Estimates for ideal, clean interfaces

compound & functional & remark & interfacial work of separation [J/m²] \\
\hline
Al$_3$Sc (111) on a Sb$_2$O$_3$ (100) (valentinite type) substrate & ML-predicted r²SCAN+rVV10 & this method failed a lab check: a work of adhesion's change between two substrates & 0.48 \\
AgMg (110) on a TiSi-ended Ti$_5$Si$_3$ (0001) (Mn5Si3 type) substrate & ML-predicted r²SCAN+rVV10 & this method has passed no lab check, and failed one on pairs that react & 2.15 \\
rhombohedral ZnPdF$_6$ (0001)/hexagonal BeO (11$\bar{2}$0) & ML-predicted r²SCAN+rVV10 & - & 0.62 \\
Fm-3m ZrC(100) on P2/c ZnWO4(010) & ML-predicted r²SCAN+rVV10 & this method failed a lab check: work of separation & 1.59 \\
Ta(110) on WO3(010) (monoclinic tungsten trioxide structure) & ML-predicted r²SCAN+rVV10 & this method failed a lab check: a work of adhesion's change between two substrates & 2.9 \\
Fm-3m Co(111) on P-6c2 BaTiSi3O9(0001) & ML-predicted r²SCAN+rVV10 & this method failed a lab check: work of separation & 1.62 \\
fcc Pd (100)/cubic AlAs (110) & ML-predicted r²SCAN+rVV10 & this method failed a lab check: work of separation & 3.05 \\
tetragonal TaP (103)/orthorhombic Cr$_3$C$_2$ (001) & ML-predicted r²SCAN+rVV10 & - & 3.73 \\
cubic Co$_2$MnSi (110)/orthorhombic CaTiO$_3$ (010) & ML-predicted r²SCAN+rVV10 & this method failed a lab check: work of separation & 1.39 \\
hexagonal Zr (10$\bar{1}$1)/perovskite Ti$_3$AlC (100) & ML-predicted r²SCAN+rVV10 & - & 3.66 \\
hexagonal Ti (10$\bar{1}$1)/orthorhombic Sr$_2$Sn (001) & ML-predicted r²SCAN+rVV10 & this method failed a lab check: work of separation & 1.74 \\
tetragonal Ta$_2$Se (001)/rhombohedral CsGeI$_3$ (11$\bar{2}$0) & ML-predicted r²SCAN+rVV10 & this method failed a lab check: work of separation & 0.23 \\
L12 VRh$_3$ (100)/orthorhombic Sr$_3$P$_4$ (110) & ML-predicted r²SCAN+rVV10 & this method failed a lab check: work of separation & 2.64 \\
hexagonal Hf (10$\bar{1}$1)/orthorhombic Pd$_3$S (001) & ML-predicted r²SCAN+rVV10 & - & 4.27 \\
tetragonal TiGa$_3$ (101)/orthorhombic SrV$_2$O$_6$ (100) & ML-predicted r²SCAN+rVV10 & this method failed a lab check: work of separation & 1.04 \\
cubic TmMg (110)/TiO$_2$ (101) (I4$_1$/amd) & ML-predicted r²SCAN+rVV10 & this method failed a lab check: work of separation & 2.67 \\
rhombohedral Pd$_{20}$Te$_7$ (11$\bar{2}$0)/tetragonal TiAl (001) & ML-predicted r²SCAN+rVV10 & - & 4.26 \\
I4/mmm ZrAl3(001) on Fd-3m HfMo2(100) & ML-predicted r²SCAN+rVV10 & - & 3.89 \\
tetragonal Nb$_5$Se$_4$ (110)/Heusler Co$_2$MnGe (100) & ML-predicted r²SCAN+rVV10 & - & 2.35 \\
Pna21 CdP2(100) on Cmcm La3TaO7(100) & ML-predicted r²SCAN+rVV10 & - & 0.86 \\
hexagonal Zr$_5$Ge$_3$ (10$\bar{1}$0)/Heusler Co$_2$FeSi (110) & ML-predicted r²SCAN+rVV10 & - & 3.9 \\
cubic SrMg (100)/orthorhombic LaAsTe (101) & ML-predicted r²SCAN+rVV10 & this method failed a lab check: work of separation & 1.27 \\
cubic MgAl$_2$O$_4$ (111)/spinel Co$_3$O$_4$ (111) & ML-predicted r²SCAN+rVV10 & - & 3.18 \\
P6/mmm SrAg5(11-21) on Pcca BiGaO3(010) & ML-predicted r²SCAN+rVV10 & this method failed a lab check: work of separation & 1.13 \\